Estimates for ideal, clean interfaces

ML-predicted r2SCAN+rVV10 gives I4/mmm Y$_{2}$BiO$_{2}$(101) with a P6$_{3}$/mmc C(0001) overlayer a work of separation of 0.54 J/m².
ML-predicted r2SCAN+rVV10 gives R3m MoS$_{2}$(0001) with a Pm-3m SrHg(111) overlayer (remark: this method failed a lab check: work of separation) a work of separation of 1.09 J/m².
ML-predicted r2SCAN+rVV10 predicts that I4/mcm TlInSe$_{2}$(110) with a Fm-3m Ag(100) overlayer (remark: this method failed a lab check: work of separation) has a work of separation of 1.04 J/m².
ML-predicted r2SCAN+rVV10 predicts that F-43m BeS(110) with a Fm-3m Co$_{2}$FeAl(110) overlayer (remark: this method failed a lab check: work of separation) has a work of separation of 1.23 J/m².
ML-predicted r2SCAN+rVV10 predicts that P-3m1 La$_{2}$O$_{3}$(0001) with an Im-3m Ta(110) overlayer (remark: this method failed a lab check: work of separation) has a work of separation of 1.7 J/m².
ML-predicted r2SCAN+rVV10 gives F-43m GaP(111)B with a R-3m GeSb$_{2}$Te$_{4}$(0001) overlayer a work of separation of 0.46 J/m².
ML-predicted r2SCAN+rVV10 gives P41212 TeO2(100) on I41/amd ZrSiO4(110) a work of separation of 0.51 J/m².
ML-predicted r2SCAN+rVV10 predicts that I4/mcm Ta$_{2}$B(211) with a P6$_{3}$/mmc Os(10-10) overlayer has a work of separation of 6.19 J/m².